A fitted model's guesses (not calculations)

Sr5P2OTe (space group P4/mmm, No. 123) was studied in ML-r2SCAN+rVV10, where its shear modulus G equals 30.5 GPa.
Within ML-r2SCAN, Er3OS2F3 (space group C2/c, No. 15) (remark: 4f levels left out) is found to have a predicted band-gap energy of 2.68 eV.